Calculated results with some random noise added

## HfO2 (Pca2_1), (Sc_Hf + Si_Hf) complex
approximate HSE06 hybrid DFT results
transition level above valence band (0/-1): 0.78 eV